Every entry in this file is a machine-learned estimate of what the listed functional would return, not a calculated or measured result. Some random noise has been added.

The estimated DFT-r2SCAN prediction for the interface segregation energy of the Er3Si5 (AlB2 type with ordered vacancies)/Ge (100) interface with one Ni atom in an interstitial position (remark: an idealized interface) is -2.4 eV.
The energy of segregation (dopant at the optimal interface site minus dopant in the semiconductor) obtained with estimated DFT-r2SCAN for the Ag interstitial at the boundary between SiGe (110) and a film of IrSi (remark: an idealized interface) is -2.1 eV.
[estimated DFT-r2SCAN] The segregation energy (minimum dopant energy over interface sites minus its energy within the semiconductor) for an extra Au atom between lattice sites at the plane of contact between Pt and Ge (110) (remark: an idealized interface) is -2.4 eV.
The estimated DFT-r2SCAN number for the minimum segregation energy (interface minus semiconductor interior, at the most favourable site) of a substitutional Bi atom at the junction of TiSi and SiGe (110) (remark: an idealized interface) is about -2.0 eV.
Going by estimated DFT-r2SCAN, the segregation energy (minimum dopant energy over interface sites minus its energy within the semiconductor) for interstitial Nb at the interface of Pt7Cu on Si (110) (remark: an idealized interface) should be -2.6 eV.
Using estimated DFT-r2SCAN, we find that the segregation energy (best interface site versus semiconductor bulk, negative values favour pile-up) for interstitial C at the interface that Si (111) forms with Pt2Sn3 (remark: an idealized interface) is -1.2 eV.
Applied to an interstitial Sc atom in the interfacial region of VGe2 (CrSi2 type)/SiGe (110) (remark: an idealized interface), estimated DFT-r2SCAN gives the bulk-to-interface segregation energy as -3.1 eV.
The predicted solute segregation energy (energy with the dopant at its preferred interface site less that with it in the semiconductor) for a single Mo interstitial at the boundary between Si (110) and a film of GdSi (FeB type) (remark: an idealized interface), using estimated DFT-r2SCAN, is -2.82 eV.
Modelling In occupying one Si site at the junction of Na and Si (100) (remark: an idealized interface) with estimated DFT-r2SCAN, one finds that the bulk-to-interface segregation energy is -1.5 eV.
What does estimated DFT-r2SCAN give for the segregation energy (negative when the best interface site is more stable than a site inside the semiconductor) of the Nb2Se3/Si (110) interface with a substitutional As atom (remark: an idealized interface)? about -0.6 eV.
At the estimated DFT-r2SCAN level, the segregation energy (energy change on moving the dopant from inside the semiconductor to its most stable interface site) for the ErAs/Si (100) heterointerface hosting a single Ag interstitial (remark: an idealized interface) is -2.8 eV.
Based on estimated DFT-r2SCAN, the segregation energy (minimum dopant energy over interface sites minus its energy within the semiconductor) for the Mo interstitial at an interface site in the Hf3Si2/Si (100) stack (remark: an idealized interface) is estimated at about -2.4 eV.
For the Ta interstitial in the interfacial region of BaSi6/Si (100) (remark: an idealized interface), we find the estimated DFT-r2SCAN energy of segregation (dopant at the optimal interface site minus dopant in the semiconductor) to be -1.52 eV.
Method: estimated DFT-r2SCAN; property: segregation energy (dopant energy at the best interface site minus that inside the semiconductor); structure: the Ni_i defect at the plane of contact between a-Ga0.7La0.3O1.5 and Si (100) (remark: an idealized interface; a learned potential made the glass); value: about -0.3 eV.
The entry for As occupying one Si site at the plane of contact between PtAl2 (relaxed from COD 9009032) and Si (110) (remark: an idealized interface) records the estimated DFT-r2SCAN segregation energy (best interface site versus semiconductor bulk, negative values favour pile-up) as -1.02 eV.
The segregation energy (minimum dopant energy over interface sites minus its energy within the semiconductor) obtained with estimated DFT-r2SCAN for Bi on a host lattice site at the boundary between Ge (100) and a film of CaAg (relaxed from COD 1509163) (remark: an idealized interface) is -1.5 eV.
The value we adopt for the estimated DFT-r2SCAN bulk-to-interface transfer energy (dopant energy at the best interface site minus that in the semiconductor) of an extra Pd atom between lattice sites in the interfacial region of W/Si (110) (remark: an idealized interface) is -1.76 eV.
